ML-r2SCAN+rVV10 with HSE06 band edges gives SrSnO3(010) [Pnma] deposited on CaTiO3(100) [Pnma] a valence offset (film less substrate) of -0.1 eV.

ML-r2SCAN+rVV10 with HSE06 band edges predicts that ThO2(111) [Fm-3m] deposited on Ge(111) [Fd-3m] has a valence offset (film less substrate) of -3.5 eV.